ML estimates for possibly hypothetical materials.

Crystal  Space group  Case  Theory  Remark  Result
NiAl(110) on an YF$_{3}$(010) substrate  -  -  ML-r2SCAN+rVV10 with HSE06 band edges  -  n-type Schottky barrier height 3.55 eV
crystalline Ir3Hf on amorphous HfO2 with 4.5 O/nm² between them  -  -  ML-r²SCAN  a learned potential made the glass  W$_{sep}$ (unrelaxed) 3.75 J m⁻²
Co$_{2}$Mn$_{3}$SiN  No. 227  (311) surface plane  ML-GGA-PBEsol  -  surface formation energy 2.65 J m⁻²
Rh$_{2}$P(111) (Fm$\bar{3}$m) covered by AlInP$_{2}$(001) (P$\bar{4}$m2) [zincblende (100)]  -  -  ML-r2SCAN+rVV10  this method failed a lab check  interface separation energy 2.14 J m⁻²
Sr26CaO27  R3m  (11-20) surface, from the bulk band edges  ML-r²SCAN  -  IP 3.87 eV
NiPdPrSi$_{2}$  No. 129  (112) surface plane  ML-r²SCAN  -  work function Φ 3.94 eV
Ni$_{2}$Ti$_{4}$S  No. 5  Ni/Ti site exchange, charge: 0  ML-r²SCAN  -  formation energy of a close antisite pair 1.58 eV
PtBa$_{2}$S  No. 166  (10$\bar{1}$1) surface plane  ML-RPBE  -  RPBE ΔE$_{ads}$(*N) 1.27 eV